Machine-learning estimates, not calculations

Task: estimate the ML-estimated r2SCAN+rVV10 result for TiO₂(110) [P4₂/mnm] deposited on cubic KBr(110).
Answer: interface separation energy 0.6 J m⁻²

Task: estimate the ML-estimated r2SCAN+rVV10 result for Fm-3m Pt(110) on P42/mnm SnO2(100) (remark: this method failed a lab check: work of separation).
Answer: interface separation energy 1.6 J m⁻²

Q: What does ML-estimated r2SCAN+rVV10 give for hexagonal Dy(10-11) deposited on cubic VN(100)?
A: The interface separation energy is 2.9 J m⁻².

Task: estimate the ML-estimated r2SCAN+rVV10 result for orthorhombic Ru₂Si(100) deposited on C49 ZrSi₂(021).
Answer: interface separation energy 4.6 J m⁻²

Task: estimate the ML-estimated r2SCAN+rVV10 result for Cmcm HfGe2(001) on Pm-3n Nb3Sn(100).
Answer: interface separation energy 2.9 J m⁻²

Task: estimate the ML-estimated r2SCAN+rVV10 result for tetragonal InGaP₂(001) [zincblende (100)] deposited on antifluorite Na₂O(110).
Answer: interface separation energy 1.5 J m⁻²

Q: What does ML-estimated r2SCAN+rVV10 give for trigonal ZrTe₂(0001) deposited on tetragonal Nb₄O₅(101)?
A: The interface separation energy is 1.2 J m⁻².

Task: estimate the ML-estimated r2SCAN+rVV10 result for the Cu₃Au(111)/CaMoO₄(001) interface (remark: this method failed a lab check: a work of adhesion's change between two substrates).
Answer: work of interfacial separation per unit area 0.5 J m⁻²

Q: What does ML-estimated r2SCAN+rVV10 give for Sn(100) on NbN(110) (rock salt structure) (remark: this method has passed no lab check, and failed one on pairs that react)?
A: The work of interfacial separation per unit area is 2.3 J m⁻².

Task: estimate the ML-estimated r2SCAN+rVV10 result for Al3Sc(111) on Ti-ended Ti2AlN(0001) (211 MAX structure) (remark: this method has passed no lab check, and failed one on pairs that react).
Answer: work of interfacial separation per unit area 3.8 J m⁻²